Rough figures, taken from calculations and perturbed at random.

With exchange and correlation described by approximate HSE06, the E$_{bind}$ for neutral pair from neutral constituents (> 0 is attractive) for C on Si's site next to Zn on Si's site in diamond cubic Si (Fd-3m) is about 0.97 eV.
Density functional theory with approximate HSE06 puts the E$_{bind}$ for neutral pair from neutral constituents (> 0 is attractive) for a Cl atom occupying a C lattice site neighboring a Sc atom occupying a Si lattice site (Cl$_{C}$–Sc$_{Si}$) in 4H-SiC at about 3.82 eV.
The approximate HSE06 prediction for the E$_{bind}$ for neutral pair from neutral constituents (> 0 is attractive) of Be on a lattice site neighboring interstitial H (Be$_{C}$–H$_{i}$) in diamond (C) is 4.06 eV.
For As on a lattice site neighboring S on a lattice site (As$_{Si}$–S$_{Si}$) in diamond cubic Si (Fd$\bar{3}$m), the E$_{bind}$ for neutral pair from neutral constituents (> 0 is attractive) expected from approximate HSE06 is about 1.23 eV.
When Si on Hf's site next to Ti on Hf's site in monoclinic HfO2 (P21/c) is treated with approximate HSE06, the E$_{bind}$ for neutral pair from neutral constituents (> 0 is attractive) is 0.47 eV.
The approximate HSE06 prediction for the E$_{bind}$ for neutral pair from neutral constituents (> 0 is attractive) of Si on In's site next to a vacancy of As in CuAu-I ordered InGaAs2 (P-4m2, an ordered alloy) (remark: the host may rearrange around Si_In–v_As(0)) is -0.25 eV.
With approximate HSE06, the E$_{bind}$ for neutral pair from neutral constituents (> 0 is attractive) for a Ta atom occupying a Sn lattice site neighboring a Sn monovacancy (Ta$_{Sn}$–V$_{Sn}$) in cassiterite (SnO$_{2}$) (remark: the host may rearrange around Ta_Sn–v_Sn(0); Ta_Sn–v_Sn can rearrange into a lower defect; v_Sn(0) can rearrange into a lower defect; the host may rearrange around v_Sn(0); v_Sn can rearrange into a lower defect) is 3.36 eV.
For a Mg atom occupying a Zr lattice site neighboring a Ti atom occupying a Zr lattice site (Mg$_{Zr}$–Ti$_{Zr}$) in monoclinic ZrO$_{2}$, the E$_{bind}$ for neutral pair from neutral constituents (> 0 is attractive) at the approximate HSE06 level of theory is about 0.60 eV.
For Ga on Si's site next to interstitial Cu in diamond cubic Si (Fd-3m), we find the approximate HSE06 E$_{bind}$ for neutral pair from neutral constituents (> 0 is attractive) to be 1.7 eV.
The approximate HSE06 number for the E$_{bind}$ for neutral pair from neutral constituents (> 0 is attractive) of Al on a lattice site neighboring interstitial Co (Al$_{Si}$–Co$_{i}$) in diamond cubic Si is 1.51 eV.
At the approximate HSE06 level, the E$_{bind}$ for neutral pair from neutral constituents (> 0 is attractive) for a Ge atom occupying an Al lattice site neighboring a Sc atom occupying an Al lattice site (Ge$_{Al}$–Sc$_{Al}$) in wurtzite AlN is about 0.57 eV.
Entry for a Si atom occupying a Ga lattice site neighboring a Ga monovacancy (Si$_{Ga}$–V$_{Ga}$) in hexagonal GaN: approximate HSE06 E$_{bind}$ for neutral pair from neutral constituents (> 0 is attractive) = about 3.2 eV.
As for Ti on Zr's site next to interstitial O in monoclinic ZrO2 (P21/c), the E$_{bind}$ for neutral pair from neutral constituents (> 0 is attractive) with approximate HSE06 comes out at 0.20 eV.
System: N on O's site next to Zn on Sn's site in rutile SnO2 (P42/mnm); functional: approximate HSE06; E$_{bind}$ for neutral pair from neutral constituents (> 0 is attractive): 2.35 eV.
Next is an O atom occupying a S lattice site neighboring an O atom occupying a S lattice site (O$_{S}$–O$_{S}$) in 2H-WS$_{2}$ (P6$_{3}$/mmc), where approximate HSE06 puts the E$_{bind}$ for neutral pair from neutral constituents (> 0 is attractive) at about 0.10 eV.
The approximate HSE06 value of the E$_{bind}$ for neutral pair from neutral constituents (> 0 is attractive) for an Al atom occupying a Hf lattice site neighboring a Sr atom occupying a Hf lattice site (Al$_{Hf}$–Sr$_{Hf}$) in orthorhombic HfO$_{2}$ (Pca2$_{1}$) (remark: the host may rearrange around Al_Hf–Sr_Hf(0)) is about 1.2 eV.
